Approximate values: calculated results with some random noise added.

Approximate HSE06 + SOC | P-doped a-Co0.50Si0.50/Si contact sample 1 (dopant on Si site 3, layer 1, coordination: 4 Co + 2 Si) | segregation energy with respect to a bulk site | about -1.1 eV
According to approximate HSE06, the Em along [1 1 0] for S interstitial migration in rutile GeO2 (charge state +2) equals 2.26 eV.
Applied to a defect pair of O-site C and Ga-site Si in monoclinic Ga2O3 (remark: C_O–Si_Ga(+5) may not be converged), approximate HSE06 gives the metastable trap depth Ec − Et (+5/+4) as 1.1 eV.
Turning to Gd3Si5 on Si(001), with segregated W (remark: this method failed its lab check; 4f levels left out), the approximate r²SCAN with HSE06 band edges n-type Schottky barrier amounts to 0.27 eV.
Density functional theory with approximate r2SCAN puts the vacancy–solute binding energy (positive values indicate attraction) for vacancy-assisted diffusion of substitutional Al on Ag sites in fcc Ag at about 0.1 eV.
Question: For Al in the Pd matrix (T = 800 K), what is the strongest segregation energy in approximate r2SCAN? Answer: -0.54 eV.
For vacancy-assisted diffusion of substitutional vanadium on Rh sites in fcc Rh, the formation energy ΔEf per vacancy expected from approximate r2SCAN is 1.6 eV.
The short answer is that the approximate r²SCAN (VASP, cutoff ev: 450, mesh ang: 32) mean segregation energy ΔE_seg per point defect for a Σ3(111) grain boundary in Co with C for its tight atom, in a 4-fold cell is 0.71 eV.
Checked the approximate r2SCAN segregation energy from bulk In0.5Ga0.5P for As in place of P at the interface of In0.5Al0.5P on In0.5Ga0.5P(001) (0.78×10¹⁴ per cm²) and got 0.04 eV.
The predicted mean segregation energy ΔE_seg per point defect for a Σ19(116) grain boundary in W with Cl in hole 1 and Cl in hole 2 and its tight atom taken out, using approximate r²SCAN (VASP, on a learned potential's structure, coarse mesh), is about -3.48 eV.
For a defect pair of Hf-site Sr and Hf-site W in ordered Hf0.5Zr0.5O2 (Pc, atomically ordered alloy), we find the approximate r2SCAN association energy (Sr_Hf^{-2} + W_Hf^{+2} ⇌ (Sr_Hf–W_Hf)^{0}, positive means attraction) to be 0.6 eV.
For the V3Rh/BeTe(001) metal-semiconductor junction (remark: this method failed its lab check), the n-type Schottky barrier at the approximate r²SCAN with HSE06 band edges level of theory is 2.22 eV.
The approximate r2SCAN 3D migration energy barrier Em for vacancy-assisted diffusion of substitutional La on Zr sites in tetragonal ZrO2 (charge state -5) (remark: r2SCAN's barrier changed by -3.96 eV from the smaller supercell to the larger, so it may not be converged in the cell's size; With this defect the whole of the smaller supercell can distort from the tetragonal structure, and fall in r2SCAN by 1.0 eV; The lowest form's or the saddle's largest moves, in the smaller cell and then in HSE06, add up to over 0.8 Å, so HSE06's value is less sure) is about 3.27 eV.
The table lists the approximate HSE06 + SOC barrier height for holes going from Al0.3125Ga0.6875As0.875P0.125 to Al0.625Ga0.375As for the Al0.3125Ga0.6875As0.875P0.125/AlGaAs (Al fraction 0.625) interface on GaAs(110) as 0.2 eV.
